Estimates, from a fitted model

Columns: ML-estimated incompressibility [GPa]; ML-estimated polycrystalline Young's modulus [GPa]; ML-estimated room-temperature thermal conductivity [W/(m K)]; ML-estimated melting temperature T_m [K]; ML-estimated formation enthalpy [eV/atom]
W0.2Ti0.8S2 is 51 73 4.23 1400 -1.29
Im-3 TmNb12Rh4 is 200 181 15.3 1900 -0.26
LiBrO3 is 30 48.0 1.43 570 -0.74
Ta0.56W0.44B is 330 553 46.2 3200 -0.67
YTeBr is 24 35.5 2.17 1500 -1.83
GaF is 29 45.7 6.7 590 -1.82
NaAs is 26 33.7 1.38 860 -0.40
Cmcm Na2Ce2Si3 is 50 73 1.80 1300 -0.54